We used a machine-learned model to estimate what the named method would give for every value below; these are not calculations or measurements. Some random noise has been added.

When the TiN(001)/TiSi2(111) (C49 structure) stack with H at a coverage of 1/4 ML between the layers (remark: not checked against measurements) is treated with ML-estimated r2SCAN, the interfacial work of separation (both surfaces relaxed, impurity retained by the one that binds it more strongly) is about 0.6 J/m2.
For Ag(111) on Zr-ended aluminium diboride-type ZrB2(0001) with N at a coverage of 0.44 ML trapped beneath the film (remark: this method has passed no lab check, and failed one on pairs that react), the ML-estimated r2SCAN+rVV10 interfacial work of separation is 1.96 J/m2.
The entry for the Sb(0001)/Nb-ended NbB2(0001) (aluminium diboride structure) stack with H at a coverage of 0.43 ML between the layers (remark: not checked against measurements) records the ML-estimated r2SCAN work of separation (relaxed, with the impurity staying on whichever surface gives the lower energy) as about 1.4 J/m2.
With the ML-estimated r2SCAN functional, the work of separation for Ni(001) on LiGaO2(010) (β-NaFeO2 structure) with 5.6e14 atoms/cm² of N where the two meet (remark: not checked against measurements) works out to 0.60 J/m².
What does ML-estimated r2SCAN give for the relaxed work of separation (impurity left on the energetically preferred surface) of anti-anatase-type Mo2N(001) covered first with 8.3 B atoms per square nanometre and then with CuPd(110) (remark: not checked against measurements)? 2.5 J/m2.
Turning to CuZn(110) on WSi2(001) (molybdenum disilicide structure) with a sheet density of 6.5e14 C atoms per cm² trapped beneath the film (remark: not checked against measurements), the ML-estimated r2SCAN relaxed work of adhesion amounts to about 1.3 J/m2.
Based on ML-estimated r2SCAN, the separation energy per unit area (after relaxation, impurity kept on the side that minimizes the energy) for an overlayer of TiAl(101) on tetragonal zirconia-type HfO2(101) with 13.4 atoms of P per square nanometre at the buried interface (remark: not checked against measurements) is estimated at 0.3 J/m².
Density functional theory with ML-estimated r2SCAN+rVV10 puts the relaxed work of separation (cost per unit area of detaching the film, with the impurity on the more favourable face) for the Pt(001)/C54-type TiSi2(001) interface with 1/3 ML of N (remark: this method has passed no lab check, and failed one on pairs that react) at about 4.1 J/m².
Property: impurity-modified work of separation; system: Cr(110) deposited over C at a coverage of 0.20 ML on rock salt-type TaN(001) (remark: this method has passed no lab check, and failed one on pairs that react); ML-estimated r2SCAN+rVV10 value: 3.4 J/m2.
